Estimated by a model fitted to DFT

formula  space group  case  method  result
monoclinic HfO2  -  nearest-neighbour pair of Ta occupying one Hf site and the Ti-on-Hf substitution  estimated HSE06  binding energy (positive if they attract) (Fermi level at the conduction band's bottom) -0.31 eV
Si2N2O  Cmc21  interstitial Cu atom carrying total charge -1, orthorhombic  surrogate r2SCAN  long-range migration barrier 0.42 eV